Q: What does ML-r2SCAN+rVV10 shifted to the HSE06 gap give for Rb₂ZnBr₄ [P2₁/m, No. 11]?
A: The direct absorption at 589 nm is 0.0 per μm.

Task: estimate the ML-r2SCAN shifted to the HSE06 gap result for NdIn(PO₄)₂ [I4̄m2, No. 119].
Answer: direct absorption at 589 nm 0.0 per μm

Q: What does ML-r2SCAN+rVV10 shifted to the HSE06 gap give for Li₃GdCl₆ [P2₁/c, No. 14]?
A: The direct absorption at 589 nm is 0.0 per μm.

Q: What does ML-r2SCAN shifted to the HSE06 gap give for Ca₈Hf₃IrO₁₆ [R3, No. 146]?
A: The direct absorption at 589 nm is 0.1 per μm.

Task: estimate the ML-r2SCAN+rVV10 shifted to the HSE06 gap result for CsRb₂Eu₂Pb₃Br₁₃ [Pm3̄m, No. 221].
Answer: direct absorption at 589 nm 0.2 per μm

Task: estimate the ML-r2SCAN+U shifted to the HSE06 gap result for Zr₃Mn₂Co₁₂Te₃O₃₁ [Cm, No. 8].
Answer: direct absorption at 589 nm 0.4 per μm

Q: What does ML-r2SCAN+rVV10 shifted to the HSE06 gap give for N₁₈H₂₂CaO₁₄ [P1̄, No. 2]?
A: The direct absorption at 589 nm is 0.0 per μm.

Q: What does ML-r2SCAN+rVV10 shifted to the HSE06 gap give for Na2AgPb2Br5 [P212121]?
A: The direct absorption at 589 nm is 0.0 per μm.

Q: What does ML-r2SCAN+rVV10 shifted to the HSE06 gap give for InRhSe₃ [C2/m, No. 12]?
A: The direct absorption at 589 nm is 29.8 per μm.

Task: estimate the ML-r2SCAN shifted to the HSE06 gap result for Cs₂TiO₂S [C2/c, No. 15].
Answer: direct absorption at 589 nm 0.0 per μm

Q: What does ML-r2SCAN+U shifted to the HSE06 gap give for Cs₃Cu₂UCl₉ [P3̄m1, No. 164]?
A: The direct absorption at 589 nm is 0.0 per μm.

Task: estimate the ML-r2SCAN+rVV10 shifted to the HSE06 gap result for Cs₃GeSe₃ [C2/c, No. 15].
Answer: direct absorption at 589 nm 0.0 per μm

Q: What does ML-r2SCAN+rVV10 shifted to the HSE06 gap give for CsGeAuSe₂ [Cmme, No. 67]?
A: The direct absorption at 589 nm is 2.2 per μm.

Q: What does ML-r2SCAN+U shifted to the HSE06 gap give for Ca₃Mo₂O₇ [Fmmm, No. 69]?
A: The direct absorption at 589 nm is 4.2 per μm.

Q: What does ML-r2SCAN+rVV10 shifted to the HSE06 gap give for Tl₂Se₂ [P6̄2m, No. 189]?
A: The direct absorption at 589 nm is 18.5 per μm.

Q: What does ML-r2SCAN+rVV10 shifted to the HSE06 gap give for K₃Pb₂PaS₆ [C2/m, No. 12]?
A: The direct absorption at 589 nm is 0.0 per μm.